Surrogate-model predictions

Formula	Symmetry	System	Theory	Remark	Result
ferroelectric orthorhombic HfO2	-	(As_Hf–N_i) defect complex	ML-DFT-HSE06	-	binding energy (positive if they attract) (As_Hf(-1) + N_i(-1) → As_Hf–N_i(-2)) 0.58 eV
quartz (SiO2)	P3221, #154	(N_i–Na_i) defect complex	ML-DFT-HSE06	-	binding energy (positive if they attract) (N_i(+2) + Na_i(+1) → N_i–Na_i(+3)) -1.6 eV
ZnGaInO4	P2/m, #10	(Ca_In–Mg_Zn) defect complex, long-range-ordered alloy	ML-predicted DFT-HSE06	shallow levels aren't counted	transition level above valence band (+1/0) 0.17 eV
CaF2	Fm-3m, #225	(Sn_Ca–Y_Ca) defect complex	surrogate DFT-HSE06	-	binding energy (positive if they attract) (Sn_Ca(+2) + Y_Ca(+1) → Sn_Ca–Y_Ca(+3)) -0.56 eV
Si	-	(C_i–Mn_i) defect complex	estimated DFT-HSE06	shallow levels aren't counted	transition level above valence band (+1/0) 0.84 eV
hexagonal La2O3	P-3m1	Al on La's site next to C on La's site	ML-predicted DFT-HSE06	-	binding energy (positive if they attract) (Al_La(0) + C_La(+1) → Al_La–C_La(+1)) 0.58 eV
AlN	-	(Ca_Al–Sn_Al) defect complex	ML-DFT-HSE06	-	binding energy (positive if they attract) (Ca_Al(+1) + Sn_Al(+1) → Ca_Al–Sn_Al(+2)) -0.2 eV
MgO	-	(Ga_Mg–Li_i) defect complex	ML-DFT-HSE06	shallow levels aren't counted	transition level above valence band (+2/0) 5.11 eV
CdTe	-	W diffusing interstitially, charge state +6	surrogate DFT-r2SCAN	-	migration barrier 1.74 eV
HfSiO4	I41/amd	Re migration by the interstitial mechanism, zircon-type, charge +3	ML-predicted DFT-HSE06	-	migration barrier 1.35 eV
bixbyite Sc2O3	-	B diffusing interstitially, charge state -1	ML-DFT-HSE06	-	migration barrier 1.88 eV
diamond (C)	-	(Cl_i–K_i) defect complex	ML-estimated DFT-HSE06	-	binding energy (positive if they attract) (Cl_i(-1) + K_i(+1) → Cl_i–K_i(0)) 2.2 eV
2H-MoS2	P63/mmc	As on Mo's site next to a vacancy of S	ML-predicted DFT-HSE06	-	binding energy (positive if they attract) (As_Mo(-1) + v_S(-1) → As_Mo–v_S(-2)) 0.16 eV
zinc-blende GaP	F-43m	Mn on Ga's site next to a vacancy of P	estimated DFT-HSE06	-	binding energy (positive if they attract) (Mn_Ga(-1) + v_P(-2) → Mn_Ga–v_P(-3)) 0.53 eV
CuAu-I ordered In0.5Ga0.5As	P-4m2, #115	(Li_Ga–Si_As) defect complex, long-range-ordered alloy	estimated DFT-HSE06	-	binding energy (positive if they attract) (Li_Ga(0) + Si_As(-1) + 2 h⁺ → Li_Ga–Si_As(+1)) 0.7 eV
c-In2O3	-	(Mg_In–Sc_In) defect complex	estimated DFT-HSE06	shallow levels aren't counted	transition level above valence band (0/-1) 0.93 eV
θ-Al2O3	-	Ge diffusing interstitially, charge state +2	ML-estimated DFT-HSE06	-	migration barrier 0.96 eV
β-Ga2O3	-	(Ge_Ga–Na_Ga) defect complex	ML-predicted DFT-HSE06	-	binding energy (positive if they attract) (between neutral defects) 3.69 eV
alpha-SnO	-	(F_O–Li_Sn) defect complex	ML-predicted DFT-HSE06	-	binding energy (positive if they attract) (Fermi level at the valence band's top) 0.51 eV
alpha-quartz GeO2	P3121, #152	(Sn_Ge–Zr_Ge) defect complex	ML-DFT-HSE06	shallow levels aren't counted	transition level above valence band (+1/0) 0.46 eV
rutile SnO2	P42/mnm, #136	(Li_Sn–Si_Sn) defect complex	surrogate DFT-HSE06	-	binding energy (positive if they attract) (Fermi level at the conduction band's bottom) 0.42 eV
BN	P63/mmc	La migration by the interstitial mechanism, hexagonal, charge +3	ML-predicted DFT-r2SCAN	-	migration barrier 0.92 eV
monoclinic ZrO2	-	Ni diffusing interstitially, charge state +1	ML-predicted DFT-HSE06	-	migration barrier 2.46 eV
beta-Si3N4	-	(Y_Si–H_i) defect complex	surrogate DFT-HSE06	-	binding energy (positive if they attract) (between neutral defects) 4.61 eV